Estimates for ideal, clean interfaces

With ML-r²SCAN+rVV10, we obtain for Im-3m Na(100) on P63/mmc Ru(10-10) a work of separation of 1.8 J/m².
With ML-r²SCAN+rVV10, we obtain for Cr3C2(001)/CoGa(110) a work of separation of 3.98 J/m².
Calculations on cubic ZnS(100)/cubic C(100) with ML-r²SCAN+rVV10 yield a work of separation of 3.37 J/m².
Calculations on Tm(10-10)/Ti2GaN(0001) with ML-r²SCAN+rVV10 yield a work of separation of 3.22 J/m².